ML-r2SCAN gives the (0001) facet of Sr3P6O6N8 [#147] an IP of 4.29 eV.